Values estimated by a neural network for real and hypothetical materials:

compound & symmetry & system & method & remark & result \\
\hline
BeGd$_{3}$O$_{6}$ & P$\bar{1}$, #2 & neutral vacancy on the gadolinium sublattice (V$_{\mathrm{Gd}}$), Gd-rich & ML-r2SCAN meta-GGA & - & formation energy 12.4 eV \\
Lu$_{2}$Br$_{5}$Cl & Pnc2, #30 & temperature: 300 & ML-r²SCAN+D4 & - & Tr(κ$_{L}$)/3 of the isotopically pure material at 300 K (BTE, r2SCAN functional) 0.6 W/(m·K) \\
In$_{0.6875}$Ga$_{0.3125}$As/In$_{0.1875}$Al$_{0.8125}$As$_{0.8125}$Sb$_{0.1875}$ heterojunction, strained to GaSb (001) & - & - & ML-HSE06 + SOC & this method failed a lab check & conduction band offset ΔE$_{c}$ (positive if lower in In$_{0.6875}$Ga$_{0.3125}$As) 1.0 eV \\
monoclinic hafnium oxide (10$\bar{1}$) on niobium tetratelluride (100) & - & - & ML-r²SCAN+rVV10 & this method failed a lab check & work of separation 0.4 J/m^2 \\